Rough figures, taken from calculations and perturbed at random.

For the diffusion activation energy Q of the Mo–vacancy pair moving on the Ru sublattice in ruthenium metal, approximate DFT (r2SCAN) yields about 4.9 eV.
As for the WSeS/HfSSe vdW heterojunction, the conduction-band offset (top layer minus the bottom layer) with approximate r2SCAN+rVV10 with HSE06 band edges comes out at about 0.9 eV.
[approximate hybrid DFT (HSE06)] The binding energy (energy cost of separating the pair) for neutral defects for the vacancy-Hf pair (v_Zn–Hf_In) in monoclinic IGZO (P2/m, ordered alloy phase) (remark: the host may rearrange around v_Zn(0)) is 2.8 eV.
Note on the In2Se3-oct/MoO3 vdW heterojunction (remark: unreliable, as it has next to no gap): conduction-band offset (top layer minus the bottom layer) with approximate r2SCAN+rVV10 with HSE06 band edges is 0.83 eV.
Turning to Be on B's site next to C on B's site in h-BN (P63/mmc), the approximate DFT (r2SCAN) binding energy (energy cost of separating the pair) for (Be_B–C_B)[0] formed from Be_B[-1] + C_B[+1] amounts to about 1.36 eV.
According to approximate r2SCAN+rVV10 with HSE06 band edges, the conduction-band offset (top layer minus the bottom layer) for the ZrSe2/PdSe2 vdW heterojunction equals -1.0 eV.
